Approximate values from a learned model for known or invented materials (not calculations)

Calculations on strontium gallium germanide (Sr4Ga3Ge) in No. 25 with ML-r2SCAN+rVV10 yield an estimated energy gap of 0.0 eV.